ML-DFT-r2SCAN predicts that B4BaNpO10 [Pc] has a direction-averaged phonon thermal conductivity of the isotopically pure crystal at 300 K from the Boltzmann transport equation with r2SCAN of 1.55 W m⁻¹ K⁻¹. ML-r2SCAN+rVV10 predicts that BeCd3Te4 [P-4m2] (at 300 K) has a phonon thermal conductivity of the isotopically pure crystal of 4.4 W m⁻¹ K⁻¹.